A fitted model's guesses for real and hypothetical materials (not calculations):

YbGdZn14Pt2 (P4/mmm)
functional: ML-r2SCAN
longitudinal acoustic velocity: 4.00 km s⁻¹

Ni4ZnTiTa2O12 (P4/mmm)
functional: ML-r2SCAN
longitudinal acoustic velocity: 6.68 km s⁻¹

Ca12Ag6In (Im-3)
functional: ML-r2SCAN
longitudinal acoustic velocity: 3.59 km s⁻¹

BaBInGe2 (I4mm)
functional: ML-r2SCAN
longitudinal acoustic velocity: 4.13 km s⁻¹

In4Bi3Se (Pmm2)
functional: ML-r2SCAN
longitudinal acoustic velocity: 2.76 km s⁻¹

La4Sc2C3S3 (C2/c)
functional: ML-r2SCAN
longitudinal acoustic velocity: 5.58 km s⁻¹

Co2Si3 (P-3m1)
functional: ML-r2SCAN
longitudinal acoustic velocity: 8.02 km s⁻¹

InMoO(PO4)2 (P4/ncc)
functional: ML-r2SCAN+U
longitudinal acoustic velocity: 5.11 km s⁻¹

Ni3Zn7 (C2/m)
functional: ML-r2SCAN
longitudinal acoustic velocity: 4.90 km s⁻¹

BaAg2Zn2 (I4/mmm)
functional: ML-r2SCAN
longitudinal acoustic velocity: 3.11 km s⁻¹

ScFePtSn (F-43m)
functional: ML-r2SCAN
longitudinal acoustic velocity: 4.59 km s⁻¹

Ca8PtZn2 (C2/m)
functional: ML-r2SCAN
longitudinal acoustic velocity: 3.63 km s⁻¹